Rough figures, taken from calculations and perturbed at random.

Within the approximate HSE06 hybrid DFT approximation, the pairing energy (energy released on pairing) for neutral pair from neutral constituents for an Y–La defect pair (Y_Zr–La_Hf) in HfZrO₄ (#7, an ordered alloy) takes the value about 0.78 eV.
Method: approximate HSE06 hybrid DFT; property: pairing energy (energy released on pairing) for neutral pair from neutral constituents; structure: a Si–Be defect pair (Si_In–Be_In) in zinc-blende InP; value: 1.8 eV.
This section concerns a vacancy–B defect pair (v_N–B_Si) in β-Si₃N₄, whose pairing energy (energy released on pairing) for neutral pair from neutral constituents in approximate HSE06 hybrid DFT is 5.01 eV.
Note that the approximate HSE06 hybrid DFT pairing energy (energy released on pairing) for neutral pair from neutral constituents for a vacancy–B defect pair (v_Si–B_C) in 4H-SiC (#186) (remark: B_C–v_Si(0) can rearrange into a lower defect; B_C–v_Si can rearrange into a lower defect; v_Si can rearrange into a lower defect) is 2.08 eV.
Checked the approximate HSE06 hybrid DFT pairing energy (energy released on pairing) for neutral pair from neutral constituents for a Ge–C defect pair (Ge_Al–C_O) in corundum (Al₂O₃) and got about 4.36 eV.
At the approximate HSE06 hybrid DFT level, the pairing energy (energy released on pairing) for neutral pair from neutral constituents for a Ga–Ga defect pair (Ga_Al–Ga_Al) in corundum (Al₂O₃) is about -0.53 eV.
For a system consisting of a Zn–Li defect pair (Zn_Ga–Li_Ga) in β-Ga₂O₃ (#12), the approximate HSE06 hybrid DFT pairing energy (energy released on pairing) for neutral pair from neutral constituents is about 1.21 eV.
The short answer is that the approximate HSE06 hybrid DFT pairing energy (energy released on pairing) for neutral pair from neutral constituents for a Si–Si defect pair (Si_In–Si_In) in CuAu-type InGaAs₂ (an ordered alloy) is -0.42 eV.
What does approximate HSE06 hybrid DFT give for the pairing energy (energy released on pairing) for neutral pair from neutral constituents of a Si–Ge defect pair (Si_Al–Ge_Al) in α-Al₂O₃? about 3.39 eV.
Approximate HSE06 hybrid DFT puts the pairing energy (energy released on pairing) for neutral pair from neutral constituents for a Ta–La defect pair (Ta_Hf–La_Hf) in HfO₂ (#29) at 4.17 eV.
Approximate HSE06 hybrid DFT predicts the pairing energy (energy released on pairing) for neutral pair from neutral constituents for a H–Ti defect pair (Hᵢ–Ti_Ga) in β-Ga₂O₃ to be -0.27 eV.
Approximate HSE06 hybrid DFT | a H–N defect pair (Hᵢ–N_Se) in zinc-blende ZnSe | pairing energy (energy released on pairing) for neutral pair from neutral constituents | 4.52 eV
The value we adopt for the approximate HSE06 hybrid DFT pairing energy (energy released on pairing) for neutral pair from neutral constituents of O on N's site next to interstitial H in wurtzite AlN (P63mc) is 4.17 eV.
What does approximate HSE06 hybrid DFT give for the pairing energy (energy released on pairing) for neutral pair from neutral constituents of a F–Al defect pair (F_O–Al_Ti) in tetragonal SrTiO₃ (#140) (remark: sensitive to the host's soft mode; the perfect host can distort, which the reference lacks)? 2.7 eV.
The table lists the approximate HSE06 hybrid DFT pairing energy (energy released on pairing) for neutral pair from neutral constituents for a vacancy–Be defect pair (v_N–Be_B) in cubic BN (remark: v_N can rearrange into a lower defect) as 5.97 eV.
Checked the approximate HSE06 hybrid DFT pairing energy (energy released on pairing) for neutral pair from neutral constituents for a vacancy–Sn defect pair (v_Si–Sn_Si) in low quartz (SiO₂) (remark: Sn_Si–v_Si(0) may not be converged; Sn_Si–v_Si can rearrange into a lower defect) and got 1.0 eV.
Note on a Si–N defect pair (Si_Hf–N_O) in monoclinic HfO₂: pairing energy (energy released on pairing) for neutral pair from neutral constituents with approximate HSE06 hybrid DFT is about 1.5 eV.
